Estimated by a model fitted to DFT

{"compound": "hexagonal La2O3", "space_group": "P-3m1", "system": "nearest-neighbor pair of a Ge_La substitution and substitutional chlorine on the oxygen sublattice", "method": "estimated HSE06", "remark": "shallow levels aren't counted", "ε(0/-2) − E_V [eV]": 4.25}
{"compound": "rutile SnO2", "system": "Mg occupying one Sn site and Zr occupying one Sn site on neighbouring sites", "method": "ML-predicted HSE06", "remark": "shallow levels aren't counted", "0/-1 level, VBM-referenced [eV]": 1.02}
{"compound": "HfSiO4", "space_group": "I41/amd", "system": "complex of F in place of one O atom and Y at a Hf site", "method": "surrogate HSE06", "remark": "shallow levels aren't counted", "transition level above valence band (0/-2) [eV]": 5.91}
{"compound": "α-Al2O3", "system": "P_Al substitution next to a missing oxygen atom", "method": "ML-predicted HSE06", "remark": "shallow levels aren't counted", "-2/-3 thermodynamic level (from VBM) [eV]": 7.05}
{"compound": "c-BN", "system": "Y occupying one B site as a nearest neighbour of substitutional Y on the B site", "method": "surrogate HSE06", "remark": "shallow levels aren't counted", "position of the +1/0 level above the VBM [eV]": 0.97}
{"compound": "quartz (SiO2)", "space_group": "P3221", "system": "Al atom occupying a Si site paired with Li in place of one Si atom", "method": "ML-predicted HSE06", "remark": "shallow levels aren't counted", "transition level above valence band (+1/0) [eV]": 1.24}
{"compound": "m-ZrO2", "system": "single Nb atom replacing Zr directly beside S at a site normally held by O", "method": "ML-estimated HSE06", "remark": "shallow levels aren't counted", "transition level for +5/+3 relative to the VBM [eV]": 1.28}
{"compound": "anatase TiO2", "system": "Nb on Ti's site next to W on Ti's site", "method": "surrogate HSE06", "remark": "shallow levels aren't counted", "+3/+2 thermodynamic level (from VBM) [eV]": 3.13}
{"compound": "zinc-blende InP", "space_group": "F-43m", "system": "complex of Re on the In site and Se replacing a P atom", "method": "ML-HSE06", "remark": "shallow levels aren't counted", "+3/+2 level relative to the VBM [eV]": 0.1}
{"compound": "ferroelectric orthorhombic HfO2", "system": "P_O-Cu_i pair", "method": "surrogate HSE06", "remark": "shallow levels aren't counted", "+4/+2 ionization level above the VBM [eV]": 2.21}
{"compound": "4H-SiC", "system": "vanadium interstitial complexed with the vanadium interstitial", "method": "ML-HSE06", "remark": "shallow levels aren't counted", "E(+1/0) - E_VBM [eV]": 2.13}
{"compound": "silicon", "system": "C at a site normally held by Si and the Mn interstitial on neighbouring sites", "method": "estimated HSE06", "remark": "shallow levels aren't counted", "transition level for +2/+1 relative to the VBM [eV]": 0.25}
{"compound": "bixbyite In2O3", "space_group": "Ia-3", "system": "substitutional molybdenum on the indium sublattice beside a Br_O substitution", "method": "ML-estimated HSE06", "remark": "shallow levels aren't counted", "+3/+2 ionization level above the VBM [eV]": 1.82}
{"compound": "HfZrO4", "space_group": "Pc", "system": "Ge on Hf's site next to a vacancy of Zr, an ordered alloy", "method": "ML-estimated HSE06", "remark": "shallow levels aren't counted", "-1/-2 level relative to the VBM [eV]": 1.8}
{"compound": "zinc-blende GaSb", "system": "Mn at an interstitial site as a nearest neighbour of the Fe interstitial", "method": "ML-predicted HSE06", "remark": "shallow levels aren't counted", "transition level above valence band (+1/0) [eV]": 0.51}
{"compound": "α-BeO", "system": "Li_Be-V_Be complex", "method": "estimated HSE06", "remark": "shallow levels aren't counted", "+1/0 charge-state transition energy above the VBM [eV]": 0.71}